Estimates for ideal, clean interfaces

Calculations on P21 HfZrO4(001) [ferroelectric hafnia (100)] on R-3 BaSnF6(10-10) with ML-estimated r2SCAN+rVV10 yield an ideal work of separation (W_sep) of 1.3 J/m².

With ML-estimated r2SCAN+rVV10, we obtain for the tetragonal Ti5Te4(110)/tetragonal Ti2N(110) interface an ideal work of separation (W_sep) of 2.15 J/m².

Calculations on the cubic InP(110)/cubic GaSb(100) interface with ML-estimated r2SCAN+rVV10 yield an ideal work of separation (W_sep) of 1.13 J/m².

Calculations on the cubic ScSe(100)/tetragonal BaTiO3(110) interface with ML-estimated r2SCAN+rVV10 (remark: this method failed a lab check: work of separation) yield an ideal work of separation (W_sep) of 1.66 J/m².

Calculations on the orthorhombic Ni2Si(101)/trigonal SrGeTeO6(11-22) interface with ML-estimated r2SCAN+rVV10 (remark: this method failed a lab check: work of separation) yield an ideal work of separation (W_sep) of 1.89 J/m².

With ML-estimated r2SCAN+rVV10, we obtain for P4/mmm MnPd(001) on Pnma SrHfO3(010) (remark: this method failed a lab check: work of separation) an ideal work of separation (W_sep) of 1.67 J/m².

Calculations on the orthorhombic Ni3B(011)/orthorhombic CrB(010) interface with ML-estimated r2SCAN+rVV10 yield an ideal work of separation (W_sep) of 4.74 J/m².

With ML-estimated r2SCAN+rVV10, we obtain for the cubic YH2(111)/hexagonal Ti3Al(0001) interface an ideal work of separation (W_sep) of 2.32 J/m².

Calculations on the orthorhombic Zr3AlN(001)/orthorhombic SiS2(110) interface with ML-estimated r2SCAN+rVV10 (remark: this method failed a lab check: work of separation) yield an ideal work of separation (W_sep) of 1.81 J/m².

With ML-estimated r2SCAN+rVV10, we obtain for the cubic Mo3Ga(111)/cubic LaMg2(111) interface an ideal work of separation (W_sep) of 3.01 J/m².

With ML-estimated r2SCAN+rVV10, we obtain for the hexagonal Nd(0001)/trigonal Ac2O3(0001) interface (remark: this method failed a lab check: work of separation) an ideal work of separation (W_sep) of 1.29 J/m².

With ML-estimated r2SCAN+rVV10, we obtain for the tetragonal MnGa(001)/orthorhombic Cr3C(001) interface an ideal work of separation (W_sep) of 5.01 J/m².